# Machine-learning estimates (not calculations)

We ran ML-r2SCAN+U on Sr2CaCr2O6 [P-4m2] (at 300 K) and found that its median phonon MFP for thermal transport is 16.4 nm.
We ran ML-HSE06 on BaO6WZn2 [C2/m, No. 12] and found that its predicted smallest direct gap is 4.26 eV.
When a neutral Pd vacancy in CaZnPd [Imma] is calculated with ML-r²SCAN, the vacancy-induced Δμ_tot is 0.000 μ_B.
When N3O2Sb3Se3Te3 [P63/m, No. 176] is calculated with ML-r2SCAN+rVV10, the V/N is 23.4 A^3/atom.
When the (100) surface of Ca3Al2P4 [C2/c] is calculated with ML-r²SCAN, the predicted band gap at the surface is 1.53 eV.
We ran ML-r²SCAN on CuMg2Ni3Sb4 [Immm, No. 71] and found that its elastic constant C66 is 28.9 GPa.
We ran ML-r2SCAN+rVV10 on Ag2Ga2TeS3 [C2] and found that its universal anisotropy index A^U is 0.89.
When Nb on the Ti site in O6Se2Ti [P21/c, No. 14] is calculated with ML-r2SCAN with HSE06 band edges (remark: further charges may be stable), the (0/+) CTL below the CBM is 0.60 eV.
When Ca on the Na site in ordered K0.5Na1.5AuP [Pm, No. 6] is calculated with ML-r2SCAN with HSE06 band edges (remark: further charges may be stable), the (-/0) CTL below the CBM is 0.01 eV.
We ran ML-r²SCAN on GaHf4N3 [Pm-3m, No. 221] and found that its vibrational free energy F_vib at T = 200 K is 34.9 meV/atom.
We ran ML-r²SCAN on CdO2Sr [Pna21, No. 33] and found that its hole Fröhlich parameter α_h is 4.4.
When ordered Ta2MnSb0.5As0.5 [P6/mmm, No. 191] is calculated with ML-r²SCAN, the DOS spin polarization at E_F is 0 %.
When YHfBi [I4/mmm] is calculated with ML-r²SCAN, the lowest plasmon frequency is 15.3 eV.
When GeO3Y [P1, No. 1] is calculated with ML-r2SCAN shifted to the HSE06 gap, the RI (long-wavelength limit) is 1.95.
We ran ML-r2SCAN + SOC on Ca2K2Se4Sr [C2/m, No. 12] and found that its r2SCAN band gap with spin-orbit coupling is 2.75 eV.
When Ca3As4 [Fdd2] is calculated with ML-r2SCAN+rVV10 and r2SCAN, the frequency ω of the strongest infrared-active mode is 184 1/cm.
When Ga3La4Rh2 [P2, No. 3] is calculated with ML-r²SCAN, the absorptive part ε_2 of the interband dielectric function averaged from 800 to 2500 nm is 42.1.
When R-3m NaTlO2(10-14) on I-42d CuInSe2(110) is calculated with ML-r2SCAN+rVV10, the interface dipole potential is -1.22 eV.
We ran ML-r²SCAN on C4HfN4O4Zn [I-4, No. 82] and found that its longitudinal wave speed c_L is 4.27 km/s.
We ran ML-r²SCAN on Ga4PtSc5 [P4/mmm, No. 123] and found that its ε_2^inter(0.5 eV) is 33.4.
When Al2PtRh [Pmma, No. 51] is calculated with ML-r²SCAN, the highest plasma frequency ω_p in any direction is 6.37 eV.
We ran ML-r2SCAN+U shifted to the HSE06 gap on AsMn2S8Sb [Pc, No. 7] and found that its birefringence at a wavelength of 589 nm is 0.61.
We ran ML-r²SCAN on Au3In4IrZr2 [P-4m2, No. 115] and found that its Fermi velocity v_F (rms) is 4.21 ×10⁵ m/s.
When BiO9Ra3Sn2 [P-3m1, No. 164] is calculated with ML-r²SCAN, the ρλ along the most favorable axis is 53.2 ×10⁻¹⁶ Ω m².